Surrogate-model predictions

interface between Y(0001) and N-terminated MoN(11$\bar{2}$0) (δ-MoN structure) by estimated r2SCAN+rVV10 (remark: this method has passed no lab check, and failed one on pairs that react) → work of separation (WoS) 3.65 J m-2
Zn(0001) grown on WS$_2$(0001) by estimated r2SCAN+rVV10 (remark: this method failed a lab check: work of separation) → work of interfacial separation 0.38 J m-2
P63mc Ru7B3(11-20) on Fd-3m ZrW2(110) by estimated r2SCAN+rVV10 → work of interfacial separation 6.37 J m-2
CaZrO$_3$(010) grown on LaOCl(001) by estimated r2SCAN+rVV10 → work of interfacial separation 0.72 J m-2
Ti(10$\bar{1}$1) grown on HfMo$_2$(110) by estimated r2SCAN+rVV10 → work of interfacial separation 4.63 J m-2
LaGa$_2$(0001) grown on Cr$_2$AlC(10$\bar{1}$0) by estimated r2SCAN+rVV10 → work of interfacial separation 1.93 J m-2
SrMg(110) grown on InGaP$_2$(100) [zincblende (110)] by estimated r2SCAN+rVV10 (remark: this method failed a lab check: work of separation) → work of interfacial separation 1.97 J m-2
Li(110) grown on Sr$_2$TiO$_4$(110) by estimated r2SCAN+rVV10 (remark: this method failed a lab check: work of separation) → work of interfacial separation 1.09 J m-2
SrCaSi(001) grown on ZrS$_2$(0001) by estimated r2SCAN+rVV10 → work of interfacial separation 1.18 J m-2
PdTe(10$\bar{1}$0) grown on Lu$_2$Ti$_2$O$_7$(110) by estimated r2SCAN+rVV10 (remark: this method failed a lab check: work of separation) → work of interfacial separation 0.33 J m-2
interface between V(110) and SnO$_2$(101) (rutile structure) by estimated r2SCAN+rVV10 (remark: this method failed a lab check: a work of adhesion's change between two substrates) → work of separation (WoS) 5.3 J m-2
LaB$_6$(111) grown on hexagonal MoTe$_2$(0001) by estimated r2SCAN+rVV10 (remark: this method failed a lab check: work of separation) → work of interfacial separation 0.46 J m-2
Ca(001) on TiSi2(010) (C49 structure) by estimated r2SCAN+rVV10 (remark: this method has passed no lab check, and failed one on pairs that react) → work of separation (WoS) 2.08 J m-2
Cmmm Nb5B6(010) on Pnma Co2Si(100) by estimated r2SCAN+rVV10 → work of interfacial separation 5.97 J m-2
CaPtO$_3$(110) grown on LaYO$_3$(100) by estimated r2SCAN+rVV10 → work of interfacial separation 2.07 J m-2
Ti$_3$AlC$_2$(0001) grown on RbTbSe$_2$(0001) by estimated r2SCAN+rVV10 (remark: this method failed a lab check: work of separation) → work of interfacial separation 0.45 J m-2
Cmc21 BaMgF4(010) on P3121 BaZnO2(10-12) by estimated r2SCAN+rVV10 → work of interfacial separation 0.93 J m-2
Fm-3m Rh(111) on R-3m NaHoS2(0001) by estimated r2SCAN+rVV10 (remark: this method failed a lab check: work of separation) → work of interfacial separation 0.54 J m-2
Ba$_3$P$_4$(010) grown on PtS(110) by estimated r2SCAN+rVV10 → work of interfacial separation 1.64 J m-2
Pnma Ir3Si4(100) on Fm-3m YP(100) by estimated r2SCAN+rVV10 → work of interfacial separation 1.49 J m-2
ZrSe$_3$(001) grown on Ca$_3$PN(110) by estimated r2SCAN+rVV10 → work of interfacial separation 0.98 J m-2
Ti(0001) grown on InTe(111) by estimated r2SCAN+rVV10 → work of interfacial separation 2.48 J m-2
TiB(001) grown on Fe(100) by estimated r2SCAN+rVV10 → work of interfacial separation 4.76 J m-2
Rh(001) on Ti2N(101) (anti-rutile structure) by estimated r2SCAN+rVV10 (remark: this method has passed no lab check, and failed one on pairs that react) → work of separation (WoS) 4.56 J m-2